compound, space group, method, result
monoclinic La2Dy4YSe8, "C2/m, monoclinic", ML-r²SCAN+rVV10, plasma frequency 4.3 eV
Mg35Sc5SiPt7, P2/m, ML-r2SCAN, plasma frequency 3.1 eV
monoclinic RuCuZn4, "C2/m, monoclinic", ML-r2SCAN, plasma frequency 5.2 eV
K2Co4Te7As9, P4/nmm, ML-r²SCAN+rVV10, plasma frequency 2.0 eV
Ba2NbInCo5Sb8, P1, ML-r2SCAN, plasma frequency 1.6 eV
Co2Ni3Os6Pt4W2, C2/m, ML-r2SCAN, plasma frequency 3.1 eV
tetragonal Sc2InAlC, "P4/mmm, tetragonal", ML-r2SCAN, plasma frequency 2.2 eV
MgNi5As2, Immm, ML-r2SCAN, plasma frequency 3.4 eV
Ta2Cr2CoCu, Amm2, ML-r2SCAN, plasma frequency 2.1 eV
orthorhombic RuV4B6, "Cmmm, orthorhombic", ML-r2SCAN, plasma energy in r2SCAN 3.5 eV
Ca8AlZn2, R-3m, ML-r2SCAN, plasma frequency 2.2 eV
Cu13Ga3, Amm2, ML-r2SCAN, plasma frequency 7.4 eV
tetragonal Ca3Re14Au22, "I4/mmm, tetragonal", ML-r2SCAN, plasma frequency 2.7 eV
hexagonal Nd2Pt12P7, "P-6, hexagonal", ML-r2SCAN, plasma frequency 2.2 eV
orthorhombic Ti2Pd5Pt, "Pbam, orthorhombic", ML-r2SCAN, plasma frequency 2.2 eV
Ba6Ca3Mg, P21/m, ML-r2SCAN, plasma frequency 1.1 eV